BaGe2As2 [P42mc], interstitial H, in the growth that favours it most; ML-r2SCAN+rVV10 with HSE06 band edges (remark: further charges may be stable); formation energy with Fermi level in mid gap 1.52 eV